Output of a DFT surrogate for possibly hypothetical materials

rubidium silver arsenide Rb₃AgAs₄ in P3̄c1 / ML-r²SCAN shifted to the HSE06 gap / birefringence at long wavelengths: 0.85
Mo(110)/Hf-terminated SrHfO₃(101) stack / ML-r²SCAN+rVV10 / spacing: 1.89 Å
SrGe₂O₃ in C2/c, Sb_Ge center / ML-r²SCAN with HSE06 band edges (remark: further charges may be stable) / transition level below conduction band (0/-1): 0.59 eV
Tb₂Pt₄Ge₃Si in P4̄m2 / ML-DFT (r2SCAN) / unscreened plasma energy of free electrons: 4.90 eV
Ca3AsN in P63/mmc, (10-10) surface / ML-r²SCAN+rVV10 / tensile surface stress averaged over directions: 0.26 N/m
calcium platinum tin oxide Ca₂PtSnO₆ in P3̄ / ML-DFT (r2SCAN) / gap slope with pressure: 21 meV/GPa
CaSbF₅ in P4̄2₁c / ML-r²SCAN + spin-orbit coupling / valence spin splitting: 0.05 meV
Hf₂GaPOs₈ in Pm3̄m / ML-DFT (r2SCAN) / absorption of a small sphere in water (400 to 700 nm): 9.2 μm²/μm³
V-Mn-Al compound V₆MnAl in Pmma / ML-DFT (r2SCAN) / volume: 13.4 Å³/atom
PrPO4 in P21/c / ML-DD-r²SCANH with spin-orbit coupling (remark: 4f levels left out) / excess of the least direct gap over the band gap by DD-r2SCANH: 0.051 eV
lead bismuth thallium chloride PbBiTlCl₆ in P3̄1c / ML-r²SCAN + spin-orbit coupling / conduction spin splitting coefficient α: 0.0000 eV Å
Sc-Nb-Rh compound ScNbRh₂ in P4/mmm / ML-DFT (r2SCAN) / highest plasma frequency: 5.84 eV